Rough figures, taken from calculations and perturbed at random

Q: What does approximate HSE06 give for the O(N)-N(i) complex in wurtzite GaN (space group P6_3mc, hexagonal)?
A: The binding energy (isolated defects minus complex) for neutral defects is 1.64 eV.

Q: What does approximate HSE06 give for F on O's site next to Ti on Zr's site in monoclinic ZrO2 (space group P21/c)?
A: The binding energy (isolated defects minus complex) for Fermi level in the middle of the gap is 0.28 eV.

Q: What does approximate HSE06 give for the Sr(Hf)-H(i) complex in ordered Hf0.5Zr0.5O2 (space group Pc, monoclinic) (ordered mixed crystal) (remark: the host may rearrange around Sr_Hf–H_i(+2); the host may rearrange around Sr_Hf(+1))?
A: The binding energy (isolated defects minus complex) for Sr(Hf)^• + H(i)^• -> (Sr(Hf)-H(i))^•• is -0.11 eV.

Q: What does approximate HSE06 give for the Cl(C)-N(C) complex in 4H-SiC (remark: Cl_C–N_C(+4) may not be converged)?
A: The binding energy (isolated defects minus complex) for Fermi level at the valence band maximum is -1.59 eV.

Task: estimate the approximate HSE06 result for the S(O)-O(i) complex in low quartz (SiO2) (remark: S_O–O_i(+2) has rearranged away from the named sites; the host may rearrange around S_O–O_i(+2)).
Answer: binding energy (isolated defects minus complex) for S(O)^• + O(i)^• -> (S(O)-O(i))^•• 3.06 eV

Task: estimate the approximate HSE06 result for Hf on Al's site next to Zn on Al's site in α-Al2O3 (space group R-3c).
Answer: binding energy (isolated defects minus complex) for Hf(Al)^• + Zn(Al)′ -> (Hf(Al)-Zn(Al))^× 0.77 eV

Task: estimate the approximate HSE06 result for the C(N)-O(N) complex in wurtzite AlN (space group P6_3mc, hexagonal).
Answer: binding energy (isolated defects minus complex) for Fermi level in the middle of the gap 0.59 eV